However they are worded, all statements below give machine-learned estimates of the named method's results, not calculations or measurements. Some random noise has been added.

The ML-predicted r2SCAN data give the energy of segregation (dopant at the optimal interface site minus dopant in the semiconductor) for an interface between Os and Ge(111) containing substitutional N (remark: an idealized interface) as -1.8 eV.
The ML-predicted r2SCAN functional places the segregation energy (final minus initial energy as the dopant leaves the semiconductor interior for the best interface site) for Al on a host lattice site where Hf2Si (CuAl2 type) meets SiGe(001) (remark: an idealized interface) at -0.9 eV.
We report the ML-predicted r2SCAN best-site segregation energy for an interface between Zr5Ge3 (Mn5Si3 type) and Si(111) containing an extra Sc atom between lattice sites (remark: an idealized interface) as -2.49 eV.
Note on an extra Mo atom between lattice sites at the Si(001) face beneath a layer of Lu (hcp) (remark: an idealized interface): minimum segregation energy (interface minus semiconductor interior, at the most favourable site) with ML-predicted r2SCAN is -2.8 eV.
The ML-predicted r2SCAN number for the best-site segregation energy (interface minus semiconductor interior) of an extra Al atom between lattice sites at the buried interface of Lu3Si5 (AlB2 type with ordered vacancies)-covered Ge(110) (remark: an idealized interface) is about -2.5 eV.
For a single Ag interstitial in the interfacial region of CaGe (CrB type)/Si(110) (remark: an idealized interface), the ML-predicted r2SCAN minimum segregation energy (interface minus semiconductor interior, at the most favourable site) is -2.5 eV.
Note on the Nb2Se/Si(001) heterointerface hosting Al on a host lattice site (remark: an idealized interface): segregation energy (final minus initial energy as the dopant leaves the semiconductor interior for the best interface site) with ML-predicted r2SCAN is -2.31 eV.
